Approximate values from a learned model for real and hypothetical materials:

We ran ML-DFT-r2SCAN on PtPdCoTi (Pmmm) and found that its bandgap calculated with spin–orbit coupling (SOC) is 0.00 eV.
We ran ML-DFT-HSE06 on NiLa2O2S2 (P42/nmc) and found that its bandgap calculated with spin–orbit coupling (SOC) is 1.96 eV.
We ran ML-DFT-r2SCAN on CuPd3Y2Si4 (P-4m2) and found that its bandgap calculated with spin–orbit coupling (SOC) is 0.00 eV.
We ran ML-DFT-r2SCAN on Bi3B7S12 (P-1) and found that its bandgap calculated with spin–orbit coupling (SOC) is 1.02 eV.
When CoZr3Ho4S12 (R-3c) is calculated with ML-DFT-HSE06 (remark: 4f levels left out), the bandgap calculated with spin–orbit coupling (SOC) is 0.53 eV.
We ran ML-DFT-r2SCAN on Lu2Mn12P7 (P-6) and found that its bandgap calculated with spin–orbit coupling (SOC) is 0.00 eV.
We ran ML-DFT-r2SCAN on Rh4SrAs3 (P63/mcm) and found that its bandgap calculated with spin–orbit coupling (SOC) is 0.00 eV.
When Zn2HgMgS4 (I-4) is calculated with ML-DFT-HSE06, the bandgap calculated with spin–orbit coupling (SOC) is 2.63 eV.
When aluminium iodate (Al(IO3)3) (P63) is calculated with ML-r2SCAN+U, the bandgap calculated with spin–orbit coupling (SOC) is 4.03 eV.
We ran ML-DFT-HSE06 on TiCu2Cs2GeS6 (C2) and found that its bandgap calculated with spin–orbit coupling (SOC) is 2.58 eV.
When C10H18N4O4S3 (P-1) is calculated with ML-r2SCAN+rVV10, the bandgap calculated with spin–orbit coupling (SOC) is 3.56 eV.
We ran ML-DFT-HSE06 on PaCsAs2 (R-3m) and found that its bandgap calculated with spin–orbit coupling (SOC) is 1.65 eV.
When Cs2PtN2O4Cl2 (Cmce) is calculated with ML-DFT-HSE06, the bandgap calculated with spin–orbit coupling (SOC) is 3.20 eV.
When Co2CrSb3Te4As2 (P-3m1) is calculated with ML-r2SCAN+rVV10, the bandgap calculated with spin–orbit coupling (SOC) is 0.00 eV.
When Rb2ZrSe2S (C2/m) is calculated with ML-DFT-HSE06, the bandgap calculated with spin–orbit coupling (SOC) is 2.55 eV.
When TlNi2TiO6 (R3) is calculated with ML-r2SCAN+U, the bandgap calculated with spin–orbit coupling (SOC) is 0.19 eV.